Rough figures, taken from calculations and perturbed at random

| Formula | Space group | Case | Method | Remark | Result |
|---|---|---|---|---|---|
| monoclinic HfO2 | P21/c | vacancy on the O sublattice neighboring Ba at the Hf position | approximate HSE | the host may rearrange around Ba_Hf–v_O(+2); a lower state of Ba_Hf–v_O(+2) may be missing; the host may rearrange around Ba_Hf(0) | pair binding energy (isolated defects minus complex) for Ba_Hf^{0} + V_O^{2+} -> (Ba_Hf–V_O)^{2+} 1.74 eV |
| α-quartz SiO2 | P3221 | F at an interstitial site neighboring Ge at the Si position | approximate HSE | Ge_Si–F_i can rearrange into a lower defect; F_i can rearrange into a lower defect | pair binding energy (isolated defects minus complex) for Fermi level in the middle of the gap 0.39 eV |
| monoclinic ZrO2 | - | Ge at the Zr position neighboring Al at the Zr position | approximate HSE | the host may rearrange around Al_Zr–Ge_Zr(+2); the host may rearrange around Al_Zr(+1) | pair binding energy (isolated defects minus complex) for Al_Zr^{+} + Ge_Zr^{+} -> (Al_Zr–Ge_Zr)^{2+} 0.31 eV |
| HfZrO4 | Pc | Al on Hf's site next to Ta on Hf's site, an ordered alloy | approximate HSE | - | pair binding energy (isolated defects minus complex) for neutral defects 4.01 eV |
| cubic BAs | F-43m | As on B's site next to As on B's site | approximate HSE | - | pair binding energy (isolated defects minus complex) for neutral defects 0.42 eV |
| β-Ga2O3 | - | vacancy on the O sublattice neighboring N at the O position | approximate HSE | - | pair binding energy (isolated defects minus complex) for N_O^{-} + V_O^{0} -> (N_O–V_O)^{-} -0.2 eV |
| zinc-blende InP | F-43m | Se on P's site next to interstitial H | approximate HSE | - | pair binding energy (isolated defects minus complex) for Fermi level at the valence band maximum -0.78 eV |
| diamond cubic Si | - | Sb on a lattice site neighboring Al on a lattice site | approximate HSE | - | pair binding energy (isolated defects minus complex) for neutral defects 2.33 eV |